Estimates for ideal, clean interfaces

[ML-predicted r2SCAN+rVV10] monoclinic MoO2(010) with a TaN(11-20) (P-6m2) overlayer: ideal work of separation = 2.62 J/m^2